Surrogate-model predictions

| compound | functional | interfacial work of separation [J m⁻²] |
|---|---|---|
| P63/m Nb3Se4(11-20) on I4/mmm Pt2Si(101) | surrogate r2SCAN+rVV10 | 1.18 |
| NbP(001) on top of YPd₃(110) | surrogate r2SCAN+rVV10 | 3.86 |